Estimates from a network trained on simulations for possibly hypothetical materials

Q: What does ML-r2SCAN, quasi-harmonic to first order give for YMg2Pd3 [Cmmm]?
A: The direction-averaged linear expansion coefficient αL(300 K) computed with the r2SCAN functional is 15.9 ppm/°C.

Task: estimate the ML-r2SCAN+rVV10 with HSE06 band edges result for the ZrTe2/monolayer arsenene junction (remark: this method failed a lab check).
Answer: φBn 1.35 eV

Task: estimate the ML-r2SCAN with HSE06's shift result for melt-quenched amorphous Ta2O5-ZrO2 (molar ratio 48.1:51.9) (remark: a learned potential made the glass; this method failed a lab check).
Answer: predicted Tauc bandgap Eg 4.74 eV

Q: What does ML-r²SCAN give for ZrSO4 [P21/c]?
A: The shear modulus is 43.7 GPa.